## EuCaSi4N7 [P63mc]
ML-DFT-r2SCAN results
reflectance (450 nm): 15.5 %

## Cu2YGa8 [C2/m]
ML-DFT-r2SCAN results
predicted band gap with spin-orbit coupling: 0.01 eV

## Si4PoGeTe4Se [Cmcm]
ML-DFT-r2SCAN results
magnetic moment: 0.000 μB/atom

## B8H8O14V2Sn4 [P1]
ML-r²SCAN+rVV10 results
distance to the next valence band: 0.190 eV

## Lu4Ru3Au [Im-3m]
ML-DFT-r2SCAN results
cohesive energy: 5.61 eV/atom

## La2PdGa3Al4 [P-4m2]
ML-DFT-r2SCAN results
volume: 20.3 Å³/atom

## Zn2NiGe3Ir3O15 [Cm]
ML-r²SCAN+U shifted to the HSE06 gap results
refractive index at 589 nm (along c): 2.05

## Mo3Tc4Ge [Im-3m]
ML-DFT-r2SCAN results
formation energy with spin-orbit coupling: -0.05 eV/atom

## film of rhombohedral NiS(02-21) on trigonal BiPO4(10-10)
ML-r²SCAN+rVV10 with HSE06 band edges results
remark: this method failed a lab check
hole barrier: 3.41 eV

## Nb6AsN4 [Cmcm]
ML-DFT-r2SCAN results
resistivity times mean free path along worst axis: 24.0 ×10⁻¹⁶ Ω m²

## Li2TiMn3Ag3O10 [C2/c]
ML-DFT-HSE06 results
predicted least direct gap: 2.26 eV

## Ba2SiGeF12 [P-1]
ML-DFT-r2SCAN results
universal anisotropy index: 1.49

## CaIr4Ga2 [I4/mmm]
ML-DFT-r2SCAN results
magnetic moment: 0.001 μB/atom

## TiVCoHg [P4/nmm]
ML-DFT-r2SCAN results
interband ε2 (1 eV): 34.1

## Lu6O3AsS2 [C2/m]
ML-r²SCAN+rVV10 results
absorption of a small sphere in water (400 to 700 nm): 37.6 μm²/μm³

## Y2RuRhGa4 [Amm2]
ML-DFT-r2SCAN results
states at Fermi level: 0.66 per eV per atom